Surrogate-model predictions

Compound; Symmetry; System; Functional; Remark; Result
o-HfO2; No. 29; Fe–P complex (Fe_Hf–P_O); ML-predicted HSE06; -; complex binding energy for neutral pair from neutral constituents (energy released on pairing) 2.74 eV
cubic MgO; No. 225; vacancy-mediated Te diffusion on the O sublattice, rock-salt, 2+ charge state; ML-estimated r2SCAN; -; migration barrier 3.47 eV
α-quartz SiO2; No. 154; P–Y complex (P_Si–Y_Si); estimated HSE06; -; complex binding energy for P_Si (q = +1) + Y_Si (q = 0) -> (P_Si–Y_Si) (q = +1) (energy released on pairing) 0.85 eV
SiC; F-43m; In migration by the vacancy mechanism, 3C, on C's site, paired with a vacancy of C, charge -2; ML-estimated r2SCAN; -; migration barrier 5.29 eV
2H-MoS2; No. 194; Mg–Ti complex (Mg_Mo–Ti_Mo); estimated HSE06; shallow levels aren't counted; acceptor level (0/-) above E_v 0.03 eV
cubic C; No. 227; vacancy-mediated As diffusion on the C sublattice, diamond-cubic, 2+ charge state; ML-predicted HSE06; -; migration barrier 9.39 eV
zinc-blende InP; F-43m; Ga on P's site next to a vacancy of P; ML-predicted HSE06; -; complex binding energy for Ga_P (q = 0) + V_P (q = +1) -> (Ga_P–V_P) (q = +1) (energy released on pairing) 0.73 eV
sapphire (Al2O3); -; vacancy–Cu complex (V_O–Cu_i); ML-estimated HSE06; shallow levels aren't counted; double donor level (2+/+) above E_v 3.01 eV
beta-Ga2O3; No. 12; Ge–N complex (Ge_Ga–N_i); ML-estimated HSE06; -; complex binding energy for Ge_Ga (q = +1) + N_i (q = +2) -> (Ge_Ga–N_i) (q = +3) (energy released on pairing) -0.93 eV
HfZrO4; Pc; B on Hf's site next to Sr on Hf's site, an ordered alloy; ML-estimated HSE06; shallow levels aren't counted; acceptor level (0/-) above E_v 1.03 eV
hexagonal La2O3; No. 164; Al–In complex (Al_La–In_La); ML-HSE06; -; complex binding energy for Al_La (q = 0) + In_La (q = -2) -> (Al_La–In_La) (q = -2) (energy released on pairing) 0.33 eV
zinc-blende AlAs; -; Ca–Fe complex (Ca_Al–Fe_i); ML-predicted HSE06; shallow levels aren't counted; acceptor level (0/-) above E_v 1.47 eV
quartz-type GeO2; -; vacancy–Co complex (V_O–Co_i); ML-predicted HSE06; -; complex binding energy for Fermi level at the host's own trapped hole's level (energy released on pairing) -3.07 eV
hexagonal GaN; No. 186; vacancy-mediated Mo diffusion on the Ga sublattice, wurtzite, 3- charge state; ML-predicted HSE06; -; migration barrier 2.54 eV
cubic Y2O3; No. 206; Be–Hf complex (Be_Y–Hf_Y); estimated HSE06; -; complex binding energy for Be_Y (q = -1) + Hf_Y (q = 0) -> (Be_Y–Hf_Y) (q = -1) (energy released on pairing) 0.44 eV
cubic Si; No. 227; Ni hopping between interstitial positions, diamond-cubic, 1+ charge state; ML-estimated HSE06; -; migration barrier 0.19 eV
rhombohedral LaAlO3; -; Be–Sr complex (Be_Al–Sr_La); ML-estimated HSE06; -; complex binding energy for Fermi energy at the conduction band edge (energy released on pairing) -0.13 eV
cubic ZnTe; No. 216; Zr hopping between interstitial positions, zinc-blende, 2+ charge state; ML-HSE06; -; migration barrier 1.53 eV
cubic Nb; No. 229; vacancy-mediated Au diffusion on the Nb sublattice, bcc; ML-estimated r2SCAN; -; migration barrier 1.25 eV
cubic BN; No. 216; Si-for-N substitution adjacent to the vanadium interstitial; ML-predicted HSE06; -; complex binding energy for Si_N (q = +1) + vanadium_i (q = +2) -> (Si_N–vanadium_i) (q = +3) (energy released on pairing) 1.28 eV
β-Si3N4; P63/m; Ge on Si's site next to P on Si's site; surrogate HSE06; shallow levels aren't counted; transition level (3-/5-) above E_v 5.65 eV
zinc-blende SiGe; -; Si–vacancy complex (Si_Ge–V_Ge), an ordered alloy; surrogate HSE06; -; complex binding energy for neutral pair from neutral constituents (energy released on pairing) 0.38 eV
monoclinic InGaZnO4; No. 10; As–Zn complex (As_Zn–Zn_In), an ordered alloy; ML-HSE06; shallow levels aren't counted; double donor level (2+/+) above E_v 2.02 eV
bixbyite In2O3; No. 206; Ti–Na complex (Ti_In–Na_i); ML-predicted HSE06; -; complex binding energy for Ti_In (q = +1) + Na_i (q = +1) -> (Ti_In–Na_i) (q = +2) (energy released on pairing) -0.21 eV
m-ZrO2; -; Ca–Te complex (Ca_Zr–Te_O); ML-HSE06; shallow levels aren't counted; transition level (4+/2+) above E_v 1.18 eV
Y3Al5O12; Ia-3d; Mo migration by the interstitial mechanism, garnet, charge +6; estimated r2SCAN; -; migration barrier 1.92 eV
Ag; Fm-3m; Ga migration by the vacancy mechanism, fcc, on Ag's site, paired with a vacancy of Ag; ML-r2SCAN; -; migration barrier 0.58 eV
orthorhombic Si2N2O; No. 36; Be–S complex (Be_Si–S_N); surrogate HSE06; -; complex binding energy for Be_Si (q = -2) + S_N (q = -1) -> (Be_Si–S_N) (q = -3) (energy released on pairing) -0.56 eV
3C-GaP; -; Cl–Zn complex (Cl_P–Zn_Ga); ML-predicted HSE06; shallow levels aren't counted; acceptor level (0/-) below E_c 0.28 eV
hexagonal WS2; No. 194; Ta hopping between interstitial positions, bulk 2H, 1+ charge state; estimated r2SCAN; -; migration barrier 1.47 eV
zinc-blende ZnSe; F-43m; C on Zn's site next to Na on Zn's site; ML-HSE06; shallow levels aren't counted; transition level (+/-) above E_v 1.63 eV
rutile TiO2; No. 136; Y–Na complex (Y_Ti–Na_i); ML-predicted HSE06; -; complex binding energy for neutral pair from neutral constituents (energy released on pairing) 3.06 eV